# Values estimated by a neural network (not calculations)

When nickel platinum silicide (NiPt$_3$Si$_4$) [P2$_1$/m] is calculated with ML-DFT (r2SCAN), the plasma energy ħω_p is 4.53 eV.
We ran ML-DFT (r2SCAN) on CaTbYMn3Al [Cmcm] and found that its plasma energy ħω_p is 1.80 eV.
We ran ML-r²SCAN+rVV10 on Sr2AgSi [R3m] and found that its plasma energy ħω_p is 2.81 eV.
When intermetallic Pd$_6$Pt$_5$In [Cmmm] is calculated with ML-DFT (r2SCAN), the plasma energy ħω_p is 4.83 eV.
We ran ML-DFT (r2SCAN) on Gd2Pd6Rh13 [C2/m] and found that its plasma energy ħω_p is 3.54 eV.
We ran ML-DFT (r2SCAN) on intermetallic HoPtSn [P$\bar{6}$2m] and found that its r2SCAN plasma frequency is 3.11 eV.
When Sr$_4$SmZr$_2$TlAs$_6$Ir$_8$ [P1] is calculated with ML-DFT (r2SCAN), the plasma energy ħω_p is 2.06 eV.
When lanthanum nickel phosphide (LaNi$_2$P$_2$) [Fmm2] is calculated with ML-DFT (r2SCAN), the plasma energy ħω_p is 3.36 eV.
We ran ML-DFT (r2SCAN) on intermetallic Sc$_{12}$Rh$_6$Bi [Im$\bar{3}$] and found that its plasma energy ħω_p is 1.62 eV.
When Ba$_3$Ac$_3$Cr$_6$Cu$_2$O$_{17}$ [P4/mmm] is calculated with ML-r²SCAN+U, the plasma energy ħω_p is 1.49 eV.
When calcium scandium selenide (Ca$_2$Sc$_3$Se$_6$) [C2/m] is calculated with ML-DFT (r2SCAN), the plasma energy ħω_p is 2.64 eV.
We ran ML-r²SCAN+U on GeW$_6$O$_{18}$ [Amm2] and found that its plasma energy ħω_p is 2.94 eV.
When intermetallic Sn$_2$Zn [I4/mmm] is calculated with ML-DFT (r2SCAN), the r2SCAN plasma frequency is 9.37 eV.
We ran ML-DFT (r2SCAN) on Ce2PrInNi3Ge2 [C222] and found that its plasma energy ħω_p is 1.81 eV.
We ran ML-DFT (r2SCAN) on titanium vanadium platinum nitride (TiV$_2$PtN) [P4/mmm] and found that its plasma energy ħω_p is 2.81 eV.
When BaCaCu$_4$Ni$_4$P$_4$ [R$\bar{3}$m] is calculated with ML-DFT (r2SCAN), the plasma energy ħω_p is 3.81 eV.
We ran ML-DFT (r2SCAN) on intermetallic Pd$_5$PbBi [Cm] and found that its plasma energy ħω_p is 4.11 eV.
We ran ML-DFT (r2SCAN) on Li$_2$Hf$_3$Si$_5$B$_{12}$ [C2/m] and found that its r2SCAN plasma frequency is 3.42 eV.
We ran ML-DFT (r2SCAN) on intermetallic NaRhPb$_2$ [Pmmm] and found that its plasma energy ħω_p is 4.75 eV.
We ran ML-DFT (r2SCAN) on intermetallic Cr$_3$RuZn$_4$ [I4/mmm] and found that its plasma energy ħω_p is 2.99 eV.
When intermetallic Sc$_3$Mg$_2$In [P$\bar{3}$m1] is calculated with ML-DFT (r2SCAN), the plasma energy ħω_p is 2.91 eV.
When Mg$_3$Si$_2$ZnIn$_3$ [P$\bar{6}$2m] is calculated with ML-DFT (r2SCAN), the plasma energy ħω_p is 5.40 eV.
We ran ML-DFT (r2SCAN) on nickel aluminum silicide (Ni$_{12}$Al$_{11}$Si) [P3] and found that its plasma energy ħω_p is 4.10 eV.
We ran ML-DFT (r2SCAN) on nickel tin arsenide (NiSnAs$_2$) [P$\bar{3}$m1] and found that its plasma energy ħω_p is 5.70 eV.
When intermetallic ScGa$_2$Rh$_4$Cu [R$\bar{3}$m] is calculated with ML-DFT (r2SCAN), the plasma energy ħω_p is 4.01 eV.
We ran ML-DFT (r2SCAN) on hafnium zirconium titanium nitride (HfZr$_3$Ti$_3$N) [P3] and found that its plasma energy ħω_p is 1.92 eV.
We ran ML-DFT (r2SCAN) on intermetallic Mn$_5$Nb$_{12}$Ir$_9$W$_{14}$ [C2/m] and found that its plasma energy ħω_p is 2.88 eV.
When Sr$_4$LiCa$_4$AgAu [C2/m] is calculated with ML-DFT (r2SCAN), the plasma energy ħω_p is 2.75 eV.
We ran ML-DFT (r2SCAN) on Zr2TaRu5Ge2 [P4/mbm] and found that its plasma energy ħω_p is 2.55 eV.
When Cr2Pt9Cu [P4/mmm] is calculated with ML-DFT (r2SCAN), the plasma energy ħω_p is 4.38 eV.
When lithium titanium nitride (Li$_9$Ti$_{20}$N$_{30}$) [C2/m] is calculated with ML-DFT (r2SCAN), the plasma energy ħω_p is 1.78 eV.
When intermetallic Zr$_{12}$PdZn$_3$ [Immm] is calculated with ML-DFT (r2SCAN), the plasma energy ħω_p is 2.58 eV.